Machine-learning estimates, not calculations

hexagonal Pd$_2$Si(11$\bar{2}$1) deposited on tetragonal TiAl(101)
functional: ML-predicted r²SCAN+rVV10
work of separation (WoS): 3.56 J m⁻²

hexagonal VB$_2$(10$\bar{1}$1) deposited on tetragonal TiAl$_3$(001)
functional: ML-predicted r²SCAN+rVV10
work of separation (WoS): 3.85 J m⁻²

tetragonal Fe$_2$B(101) deposited on cubic AlAs(111)A
functional: ML-predicted r²SCAN+rVV10
remark: this method failed a lab check: work of separation
work of separation (WoS): 1.87 J m⁻²

cubic PdGa(100) deposited on orthorhombic V$_2$C(110)
functional: ML-predicted r²SCAN+rVV10
work of separation (WoS): 3.82 J m⁻²

tetragonal Cr$_5$B$_3$(101) deposited on cubic Pd(100)
functional: ML-predicted r²SCAN+rVV10
work of separation (WoS): 4.95 J m⁻²

hexagonal BeO(11$\bar{2}$0) deposited on tetragonal MgH$_2$(100)
functional: ML-predicted r²SCAN+rVV10
work of separation (WoS): 0.59 J m⁻²

cubic Li$_2$S(111) deposited on tetragonal BaZrN$_2$(001)
functional: ML-predicted r²SCAN+rVV10
work of separation (WoS): 0.71 J m⁻²

Fm-3m TiC(100) on Pm-3m PrB6(111)
functional: ML-predicted r²SCAN+rVV10
work of separation (WoS): 1.79 J m⁻²

P21/c MoO2(100) on Pm-3m CoAl(110)
functional: ML-predicted r²SCAN+rVV10
work of separation (WoS): 2.17 J m⁻²

cubic PbSe(100) deposited on tetragonal Ba$_3$TiS$_5$(001)
functional: ML-predicted r²SCAN+rVV10
work of separation (WoS): 0.67 J m⁻²

orthorhombic InPO$_4$(011) deposited on tetragonal SrMoO$_4$(001)
functional: ML-predicted r²SCAN+rVV10
work of separation (WoS): 1.22 J m⁻²

cubic TiRu(110) deposited on orthorhombic LaAsTe(001)
functional: ML-predicted r²SCAN+rVV10
remark: this method failed a lab check: work of separation
work of separation (WoS): 2.15 J m⁻²

Cr(110) on N-ended Ti3AlN(111) (antiperovskite structure)
functional: ML-predicted r²SCAN+rVV10
remark: this method has passed no lab check, and failed one on pairs that react
interfacial cleavage energy: 4.13 J m⁻²

cubic Li(110) deposited on hexagonal Sr(10$\bar{1}$1)
functional: ML-predicted r²SCAN+rVV10
work of separation (WoS): 0.84 J m⁻²

tetragonal Ti$_3$Ge(110) deposited on tetragonal LiOH(001)
functional: ML-predicted r²SCAN+rVV10
remark: this method failed a lab check: work of separation
work of separation (WoS): 0.92 J m⁻²

tetragonal AgLaOS(001) deposited on hexagonal WSe$_2$(0001)
functional: ML-predicted r²SCAN+rVV10
work of separation (WoS): 0.75 J m⁻²

Fm-3m YSe(100) on P63mc BeO(11-20)
functional: ML-predicted r²SCAN+rVV10
remark: this method failed a lab check: work of separation
work of separation (WoS): 0.44 J m⁻²

tetragonal CuMnAs(100) deposited on rhombohedral CuRhO$_2$(10$\bar{1}$1)
functional: ML-predicted r²SCAN+rVV10
remark: this method failed a lab check: work of separation
work of separation (WoS): 2.12 J m⁻²

Co(0001) on TaB(111) (CrB structure)
functional: ML-predicted r²SCAN+rVV10
remark: this method has passed no lab check, and failed one on pairs that react
interfacial cleavage energy: 4.55 J m⁻²

hexagonal Nb$_2$AlC(0001) deposited on trigonal Li$_2$CeN$_2$(0001)
functional: ML-predicted r²SCAN+rVV10
remark: this method failed a lab check: work of separation
work of separation (WoS): 1 J m⁻²

tetragonal NbIr(100) deposited on tetragonal Bi$_2$O$_2$Se(103)
functional: ML-predicted r²SCAN+rVV10
remark: this method failed a lab check: work of separation
work of separation (WoS): 2.7 J m⁻²

C2/m Nb2Se(100) on I4/mcm Ta2B(101)
functional: ML-predicted r²SCAN+rVV10
work of separation (WoS): 2.97 J m⁻²

monoclinic Pt$_5$Se$_4$(001) deposited on monoclinic La$_2$SiO$_5$(010)
functional: ML-predicted r²SCAN+rVV10
remark: this method failed a lab check: work of separation
work of separation (WoS): 0.69 J m⁻²

cubic LaPd$_3$(111) deposited on hexagonal Na$_3$As(10$\bar{1}$0)
functional: ML-predicted r²SCAN+rVV10
remark: this method failed a lab check: work of separation
work of separation (WoS): 0.97 J m⁻²